Machine-learning estimates for real and hypothetical materials (not calculations).

We ran ML-r2SCAN+rVV10 with HSE06 band edges on rhombohedral KPrO2(0001)/cubic ZnGa2O4(100), fit 2 (remark: 4f levels left out) and found that its band offset VBM(KPrO2) − VBM(ZnGa2O4) is 2.51 eV.
When the interface of InAsP (56.25% P) with InAlAs (81.25% In) on InP(001) is calculated with ML-HSE06 + spin-orbit coupling (remark: this method failed a lab check), the band offset VBM(InAs0.4375P0.5625) − VBM(In0.8125Al0.1875As) is -0.16 eV.
We ran ML-r²SCAN on the (113) facet of CaGa2S4 (Fddd) and found that its γ_surf is 0.50 J/m².
We ran ML-r2SCAN+rVV10 on cubic Cu3TaS4(100) with a tetragonal BiOF(001) overlayer (remark: this method failed a lab check) and found that its separation work is 0.62 J/m².
We ran ML-r2SCAN+rVV10 on As2Pt3Se4S18 (Cmce) and found that its predicted VBM–CBM gap is 1.22 eV.
We ran ML-HSE on TiV3PbO10 (P2/m) and found that its ion-clamped dielectric constant is 4.78.
When a-B:H (21 at.% H, 1.372 g/cm3) is calculated with ML-r2SCAN+rVV10 (remark: a learned potential made the glass), the E_form is 0.17 eV/atom.
When the interface of KTaO3 with AgTaO3 on BiSc0.25In0.75O3(001) is calculated with an ML model of a dielectric-dependent hybrid + spin-orbit coupling (remark: this method failed a lab check), the band offset CBM(AgTaO3) − CBM(KTaO3) is 0.09 eV.
We ran ML-r2SCAN+rVV10 with HSE06 band edges on Co incorporated on the Zn sublattice in ordered ZnSe0.5S0.5 (P3m1) (in the growth limit that most favours this defect) (remark: further charges may be stable) and found that its ΔHf (EF = E_VBM + Eg/2) is 0.10 eV.
When cubic BaO(100)/tetragonal Zr3GeO8(101) is calculated with ML-r2SCAN+rVV10 with HSE06 band edges, the band offset VBM(BaO) − VBM(Zr3GeO8) is 1.22 eV.
When N vacancy (V(N)) diffusion in ordered Ga0.5Al0.5N (Pna21) (ion charge: -3, path: the easiest) is calculated with ML-HSE06 on a learned potential's paths, the migration barrier is 2.66 eV.
We ran ML-r²SCAN on the Nb4N5/InGaAs2(110) interface and found that its interface energy per unit area is 1.66 J/m².
We ran ML-r²SCAN on Hf2Zr18Si37 (Cmmm) and found that its predicted VBM–CBM gap is 0.00 eV.
When MoCo on amorphous HfO2 is calculated with ML-r²SCAN (remark: a learned potential made the glass), the work of adhesion Wad for rigid separation is 2.68 J/m².
We ran ML-r²SCAN on La7Zr3NbC11 (P-3m1) and found that its rigidity modulus is 64 GPa.
When an O monovacancy in Lu2O3 (I-43m) (in the growth limit that most favours this defect) is calculated with ML-r2SCAN with HSE06 band edges (remark: further charges may be stable), the ΔHf (EF = E_VBM + Eg/2) is -1.08 eV.